Surrogate-model predictions for materials that may not exist.

Compound	Symmetry	Method	Best-axis ρλ [×10⁻¹⁶ Ω m²]
Ge4SiTeY6	Pmmn, #59	ML-r2SCAN+rVV10	24
Hf2InNi2P4Pd2	Pm, #6	ML-DFT-r2SCAN	25
Al2MoTi8	C2/m, #12	ML-DFT-r2SCAN	25
AgGaLa3	Cmcm, #63	ML-DFT-r2SCAN	19
AlCo4Sb3Sr2	P3, #143	ML-DFT-r2SCAN	28
CaPd8Sc3	R3m, #160	ML-DFT-r2SCAN	16
GeNb6Ru5	C2/m, #12	ML-DFT-r2SCAN	13
BrCa4RhZn2	P-6m2, #187	ML-r2SCAN+rVV10	20
CuGa2Mg5	I4/mmm, #139	ML-DFT-r2SCAN	10
AsN5Sr8	Imma, #74	ML-r2SCAN+rVV10	45
Pd2RuSr8	C2/m, #12	ML-r2SCAN+rVV10	34
GaRh5Y6	C2/m, #12	ML-DFT-r2SCAN	17
Al8Cr4HoPdPt5	P1, #1	ML-DFT-r2SCAN	24
Fe5Hf4Pd	P4/mmm, #123	ML-DFT-r2SCAN	14
Fe7Ni3	C2/m, #12	ML-DFT-r2SCAN	8
InPt4Sc3	Pmma, #51	ML-DFT-r2SCAN	10
B6Co13Fe12Ge3Y	R-3m, #166	ML-DFT-r2SCAN	18
GaRh2Sr2	C2/c, #15	ML-DFT-r2SCAN	20
PdPtSc	Cmcm, #63	ML-DFT-r2SCAN	12
Y2Mn4N3C3	C2	ML-DFT-r2SCAN	37
Ag6Cr27Rh2Ru6Y3	Fmm2, #42	ML-DFT-r2SCAN	21
CaAu4Zn9	I4/mcm	ML-DFT-r2SCAN	16
LaFe15Co8Au7C9	Imm2	ML-DFT-r2SCAN	22
Au3Mg3Rh2	P-62m, #189	ML-DFT-r2SCAN	13
Ba2Mg2RhAs3	P63/mmc	ML-DFT-r2SCAN	21
Al2CoSc2Sr	P3m1, #156	ML-DFT-r2SCAN	19
Cu3HfMg4TiZn3	P4mm, #99	ML-DFT-r2SCAN	12
HfSn6Y	P4/mmm, #123	ML-DFT-r2SCAN	14
Au3Pd8	C2/m, #12	ML-DFT-r2SCAN	9
Y5Mg4Ru	P4/mmm	ML-DFT-r2SCAN	18
As2Ca2InSb5	P4/mbm, #127	ML-DFT-r2SCAN	17
YCr2Ag2	Cmcm	ML-DFT-r2SCAN	16